Surrogate-model predictions

{"formula": "P6/mmm NbB2(10-11) on P63/mmc Hf(10-10)", "xc": "ML-r2SCAN+rVV10", "work of separation [J/m²]": 3.96}